# Learned estimates of DFT results for known or invented materials (not first-principles results)

When Ag1 Cs2 Ga1 Sc2 Te6 (C2/c) (temperature: 300) is calculated with ML-DFT-r2SCAN, the mean κ_lat at 300 K with no phonon–isotope scattering (r2SCAN phonon BTE) is 0.40 W/m·K.
When Ba1 In5 Sc1 Se10 (Cccm) (at a temperature of 300 K) is calculated with ML-r²SCAN+rVV10, the phonon thermal conductivity of the isotopically pure crystal is 0.86 W/m·K.